# Neural-network predictions for known or invented materials

We ran ML-r2SCAN+rVV10 on Ag$_{2}$MnSe$_{3}$S (space group #156) and found that its E$_{form}$ is -0.26 eV/atom.
We ran ML-DFT (r2SCAN) on Si$_{6}$AgAu (space group #146) and found that its E$_{form}$ is 0.13 eV/atom.
When Hf$_{3}$Zn$_{6}$Cr$_{3}$C$_{2}$ (space group #127) is calculated with ML-DFT (r2SCAN), the E$_{form}$ is -0.29 eV/atom.
We ran ML-DFT (r2SCAN) on BaTi$_{3}$Ga$_{5}$ (space group #51) and found that its E$_{form}$ is -0.46 eV/atom.
We ran ML-DFT (r2SCAN) on U$_{2}$ZrGe$_{10}$ (space group #123) and found that its E$_{form}$ is -0.24 eV/atom.
When Cd$_{3}$InGaSe$_{4}$ (space group #119) is calculated with ML-r2SCAN+rVV10, the E$_{form}$ is -0.54 eV/atom.
We ran ML-r2SCAN+rVV10 on AgGeBr$_{3}$ (space group #1) and found that its E$_{form}$ is -0.50 eV/atom.
We ran ML-r2SCAN+rVV10 on In$_{6}$Si$_{2}$GeTe$_{10}$Se$_{5}$ (space group #43) and found that its E$_{form}$ is -0.37 eV/atom.